Calculated results with some random noise added

According to approximate HSE06, a nearest-neighbor pair of Y replacing a Zr atom and Cl on the O site in monoclinic ZrO2 (space group P21/c) has a transition level above valence band (0/-1) of 4.95 eV.
At the approximate HSE06 level, Au in place of one Si atom in silicon shows a ε(+1/0) referenced to the valence band edge of 0.29 eV.
According to approximate HSE06, the Mg_Al-N_O pair in α-Al2O3 (remark: Mg_Al–N_O(-2) is lower with its parts further apart) has a transition level above valence band (-1/-2) of 4.12 eV.
According to approximate HSE06, a V_N vacancy paired with interstitial H in β-Si3N4 (remark: the host may rearrange around v_N–H_i(0)) has a ε(+2/0) − E_V of 1.11 eV.
According to approximate HSE06, nitrogen substituting for boron paired with a boron vacancy in h-BN (space group P63/mmc) has a -1/-2 charge-state transition energy above the VBM of 4.45 eV.
At the approximate HSE06 level, carbon in place of one gallium atom beside a carbon atom occupying a gallium site in wurtzite GaN shows a transition level above valence band (+1/0) of 2.52 eV.
According to approximate HSE06, the Ge_Ga-O_i complex in beta-Ga2O3 (space group C2/m) has a +1/-1 thermodynamic level (from VBM) of 2.53 eV.
According to approximate HSE06, Lu at a site normally held by Hf with one Nb atom in place of a host Hf atom as its nearest neighbour in monoclinic HfO2 has a E(+1/0) − E_VBM of 0.78 eV.
According to approximate HSE06, the nearest-neighbour configuration of La substituting for Hf and Sr on the Hf sublattice in Hf0.5Zr0.5O2 in hafnia's polar orthorhombic form, with Hf and Zr in alternate (001) planes (remark: the host may rearrange around La_Hf–Sr_Hf(+2); the host may rearrange around La_Hf–Sr_Hf(+1)) has a transition level above valence band (+2/+1) of 0.88 eV.
At the approximate HSE06 level, F on C's site in 4H-SiC shows a +3/+1 level, VBM-referenced of 1.25 eV.